A fitted model's guesses for real and hypothetical materials (not simulated directly).

With ML-DFT-r2SCAN, we obtain for cubic CMg₂₃Ru₆ (Fm3̄m) a reflectance at 633 nm of 57.0 %.
Calculations on hexagonal Ge₂In₃Zn₄ (P6̄2m) with ML-DFT-r2SCAN yield a reflectance at 633 nm of 78.0 %.
Calculations on Hf3VCrFe2Pd (Amm2) with ML-DFT-r2SCAN yield a reflectance at 633 nm of 58.2 %.
Calculations on SiBeCuZn (R3m) with ML-DFT-r2SCAN yield a reflectance at 633 nm of 52.4 %.
Calculations on monoclinic AsHf₄Te₅ (C2/m) with ML-r2SCAN+rVV10 yield a reflectance at 633 nm of 48.5 %.
With ML-DFT-r2SCAN, we obtain for monoclinic IrSb₂Y₈ (C2/m) a reflectance at 633 nm of 46.0 %.
With ML-DFT-r2SCAN, we obtain for hexagonal Ge₂Hf₃Mn₆Sn₃Zn₄ (P6̄2m) a reflectance at 633 nm of 53.3 %.
Calculations on tetragonal Ca₅InNb₂ (I4/mcm) with ML-DFT-r2SCAN yield a reflectance at 633 nm of 57.1 %.